Within an ML model of a dielectric-dependent hybrid + SOC, the PbHfxSn1−xO3 (x = 0.25)/SrZrO3 heterojunction, (001) orientation, at the in-plane lattice constant of SrTi0.5Ge0.5O3 (remark: this method failed a lab check) is found to have a conduction band discontinuity ΔEc (positive if higher in SrZrO3) of 1.53 eV.

the β-Al1.25In0.25Ga0.5O3/β-Al1.25In0.5Ga0.25O3 heterojunction, (010) orientation, at the in-plane lattice constant of β-Al0.75Ga1.25O3 was studied in an ML model of a dielectric-dependent hybrid + SOC (remark: this method failed a lab check), where its conduction band discontinuity ΔEc (positive if higher in β-Al1.25In0.5Ga0.25O3) equals -0.41 eV.

the β-Ga2O3/β-AlxIn1−xGaO3 (x = 0.5) heterojunction, (010) orientation, at the in-plane lattice constant of β-In0.25Ga1.75O3 was studied in an ML model of a dielectric-dependent hybrid + SOC (remark: this method failed a lab check), where its conduction band discontinuity ΔEc (positive if higher in β-Al0.5In0.5GaO3) equals -0.02 eV.

the LaInO3/KNbxSb1−xO3 (x = 0.5) heterojunction, (001) orientation, at the in-plane lattice constant of LaAl0.5Y0.5O3 was studied in an ML model of a dielectric-dependent hybrid + SOC (remark: this method failed a lab check), where its conduction band discontinuity ΔEc (positive if higher in KNb0.5Sb0.5O3) equals -0.96 eV.

Within an ML model of a dielectric-dependent hybrid + SOC, the SrZrxGe1−xO3 (x = 0.75)/PbTiO3 heterojunction, (001) orientation, at the in-plane lattice constant of PrScO3 (remark: this method failed a lab check) is found to have a conduction band discontinuity ΔEc (positive if higher in PbTiO3) of -2.20 eV.

Within an ML model of a dielectric-dependent hybrid + SOC, the LaScO3/AgNbxSb1−xO3 (x = 0.25) heterojunction, (001) orientation, at the in-plane lattice constant of BaTiO3 (remark: this method failed a lab check) is found to have a conduction band discontinuity ΔEc (positive if higher in AgNb0.25Sb0.75O3) of -3.68 eV.

Within an ML model of a dielectric-dependent hybrid + SOC, the Y0.5Bi0.5Al0.75Sc0.25O3/AgTaO3 heterojunction, (001) orientation, at the in-plane lattice constant of ErAlO3 (remark: this method failed a lab check) is found to have a conduction band discontinuity ΔEc (positive if higher in AgTaO3) of -1.16 eV.

the β-(InxGa1−x)2O3 (x = 0.125)/β-(AlxGa1−x)2O3 (x = 0.625) heterojunction, (010) orientation, at the in-plane lattice constant of β-Al0.75Ga1.25O3 was studied in an ML model of a dielectric-dependent hybrid + SOC (remark: this method failed a lab check), where its conduction band discontinuity ΔEc (positive if higher in β-Al1.25Ga0.75O3) equals 1.65 eV.